Output of a DFT surrogate for known or invented materials:

We ran ML-r2SCAN+rVV10 on amorphous Ge14Sb27As30S29 (remark: a learned potential made the glass) and found that its modulus of elasticity is 29 GPa.